ML-DFT (r2SCAN) gives the (201) facet of Be₄SiN₄ (Pmma) a specific surface energy of 2.0 J/m².